- non-crystalline Si₀.₆₅Hf₀.₃₅O₂: an ML model of a learned potential ρ 3.56 g/cm^3
- amorphous As40Se60: an ML model of a learned potential ρ 4.23 g/cm^3
- non-crystalline Y₀.₃₅Ti₀.₃₁Si₀.₂₂Sr₀.₁₂O₁.₇₀₅: an ML model of a learned potential ρ 4.26 g/cm^3
- non-crystalline Ga₀.₅Ta₀.₄₃Al₀.₀₇O₁.₉₃: an ML model of a learned potential ρ 5.50 g/cm^3
- amorphous As36Ge10Se50S4: an ML model of a learned potential ρ 4.10 g/cm^3
- non-crystalline silicon lanthanum oxynitride (La/(Si+La) = 0.48, N/(N+O) = 0.2): an ML model of a learned potential ρ 4.69 g/cm^3
- non-crystalline Si₀.₄₉Y₀.₂₈La₀.₂₃O₁.₇₄₅: an ML model of a learned potential ρ 4.21 g/cm^3
- non-crystalline As₀.₂₂Se₀.₇₈: an ML model of a learned potential ρ 4.18 g/cm^3
- non-crystalline silicon tantalum titanium yttrium oxynitride (Ta/(Si+Ta+Ti+Y) = 0.26, Ti/(Si+Ta+Ti+Y) = 0.18, Y/(Si+Ta+Ti+Y) = 0.13, N/(N+O) = 0.4): an ML model of a learned potential ρ 4.91 g/cm^3
- non-crystalline Si₀.₄₈La₀.₃₉Y₀.₀₈Sr₀.₀₅O₁.₇₁₅: an ML model of a learned potential ρ 4.43 g/cm^3
- non-crystalline silicon yttrium aluminum oxynitride (Y/(Si+Y+Al) = 0.27, Al/(Si+Y+Al) = 0.05, N/(N+O) = 0.23): an ML model of a learned potential ρ 3.33 g/cm^3
- amorphous Pd19Si6Ga5Te63Se7: an ML model of a learned potential ρ 5.13 g/cm^3
- amorphous Al53As24Ti23 oxide: an ML model of a learned potential ρ 3.47 g/cm^3
- non-crystalline Ge₀.₀₅As₀.₂₅Sb₀.₁₉Se₀.₃₇S₀.₁₄: an ML model of a learned potential ρ 4.42 g/cm^3
- non-crystalline Si₀.₀₉Te₀.₂Se₀.₇₁: an ML model of a learned potential ρ 4.27 g/cm^3
- non-crystalline aluminum tantalum oxynitride (Ta/(Al+Ta) = 0.05, N/(N+O) = 0.2): an ML model of a learned potential ρ 3.39 g/cm^3
- amorphous Ge24S76: an ML model of a learned potential ρ 2.27 g/cm^3
- non-crystalline Ge₀.₂₅Si₀.₁₃Sb₀.₄₉Se₀.₁₃: an ML model of a learned potential ρ 5.17 g/cm^3
- non-crystalline Al₀.₄₃Si₀.₃₆Ta₀.₂₁O₁.₈₉: an ML model of a learned potential ρ 3.62 g/cm^3
- non-crystalline aluminum magnesium titanium oxynitride (Mg/(Al+Mg+Ti) = 0.05, Ti/(Al+Mg+Ti) = 0.04, N/(N+O) = 0.39): an ML model of a learned potential ρ 3.01 g/cm^3
- amorphous Si87Ta13 oxynitride with 22% N: an ML model of a learned potential ρ 3.17 g/cm^3
- non-crystalline Al₀.₆₆La₀.₂₂Si₀.₁₂O₁.₅₆: an ML model of a learned potential ρ 3.77 g/cm^3
- amorphous As39Ge4Se57: an ML model of a learned potential ρ 4.20 g/cm^3
- amorphous Ga18Te71S11: an ML model of a learned potential ρ 5.30 g/cm^3
- amorphous La38Si34Al28 oxynitride with 14% N: an ML model of a learned potential ρ 4.34 g/cm^3
- non-crystalline Ga₀.₀₆Ge₀.₁₆Se₀.₀₄S₀.₇₄: an ML model of a learned potential ρ 2.46 g/cm^3
- non-crystalline Ba₀.₅₄Al₀.₂₅Ti₀.₁₅Si₀.₀₆O₁.₃₃₅: an ML model of a learned potential ρ 4.36 g/cm^3
- amorphous Si65Ti35 oxide: an ML model of a learned potential ρ 2.63 g/cm^3
- non-crystalline Ge₀.₁₈Si₀.₁₄Te₀.₁₁Se₀.₅₇: an ML model of a learned potential ρ 3.81 g/cm^3
- amorphous Ge16Sb9S75: an ML model of a learned potential ρ 2.68 g/cm^3
- non-crystalline Ge₀.₃₈Si₀.₁₂Sb₀.₁₆Se₀.₃₄: an ML model of a learned potential ρ 4.59 g/cm^3
- non-crystalline Sc₀.₂₇Si₀.₀₃Te₀.₇: an ML model of a learned potential ρ 4.90 g/cm^3